Estimates from a network trained on simulations for possibly hypothetical materials (not simulated directly).

rhombohedral ordered Mg0.6Cd0.4O [No. 166], (10-14) facet by ML-r2SCAN+rVV10 -> valence band maximum below the vacuum level 5.06 eV
monoclinic Ni2Au [No. 12], (310) facet by ML-RPBE -> RPBE-calculated hydrogen adsorption energy ΔE_H* -0.32 eV
ScCo/6H-SiC(0001) interface by ML-r2SCAN with HSE06 band edges (remark: this method failed a lab check) -> n-type barrier height 1.00 eV
Ag3Sn(001)/La2O2Se(0001) contact by ML-r2SCAN+rVV10 with HSE06 band edges (remark: this method failed a lab check) -> n-type barrier height 1.68 eV
Mg4Zn13Ni7Pt9 [C2/m] by ML-r2SCAN -> plasma frequency ω_p 4.17 eV
Ca3ErRhO6 [R-3c], at 300 K by ML-r2SCAN -> κ_L (isotopically pure) 3.4 W/(m·K)
chalcopyrite AgInTe2, F at the Te position by ML-HSE06 (remark: further charges may be stable) -> E(+/0) - E_VBM 0.81 eV
orthorhombic Ni2Sc2O5 [No. 63], (110) facet by an ML model of the study of adsorption in HSE06+D4 (starting from r2SCAN's structures) -> E_ads of H2O (HSE06+D4) -1.02 eV